* CaZnSe2 (P-4m2): ML-r²SCAN+rVV10 shifted to the HSE06 gap direct absorption at 589 nm 0.0 per μm
* SrAl4S7 (Pmn21): ML-r²SCAN shifted to the HSE06 gap direct absorption at 589 nm 0.0 per μm
* GeBi₄P₆Se₁₉ (P4/nmm): ML-r²SCAN+rVV10 shifted to the HSE06 gap direct absorption at 589 nm 3.0 per μm
* LiMn₂MoO₄ (Fm-3m): ML-r²SCAN+U shifted to the HSE06 gap direct absorption at 589 nm 0.1 per μm
* aluminium tantalate (AlTaO₄) (P2/c): ML-r²SCAN shifted to the HSE06 gap direct absorption at 589 nm 0.0 per μm
* Si₇Ag₆Sn₃Pt₂O₂₇ (P2₁/m): ML-r²SCAN shifted to the HSE06 gap direct absorption at 589 nm 0.0 per μm
* Mg6CdFeO8 (Cmmm): ML-r²SCAN+U shifted to the HSE06 gap direct absorption at 589 nm 0.0 per μm
* Rb2IH (Pnma): ML-r²SCAN+rVV10 shifted to the HSE06 gap direct absorption at 589 nm 0.0 per μm
* Se₈H₅FO₄ (P2₁/m): ML-r²SCAN+rVV10 shifted to the HSE06 gap direct absorption at 589 nm 0.0 per μm
* TaHfLaO₆ (P-1): ML-r²SCAN shifted to the HSE06 gap + spin-orbit coupling direct absorption at 589 nm 0.0 per μm
* CH₆As₂O₃ (Pbcn): ML-r²SCAN+rVV10 shifted to the HSE06 gap direct absorption at 589 nm 0.0 per μm
* Y3VSe5 (Pnma): ML-r²SCAN+rVV10 shifted to the HSE06 gap direct absorption at 589 nm 12.0 per μm